ML-HSEsol gives Mg4Se3S in Pmn21 a static permittivity of 6.6.
ML-PBEsol+U predicts that MgF3 in R-3 has a static permittivity of 5.56.
ML-r2SCAN predicts that TiCaSiO5 in C2/c has a static permittivity of 52.5.
ML-r2SCANh gives MoSi2P4 in R3m a static permittivity of 11.5.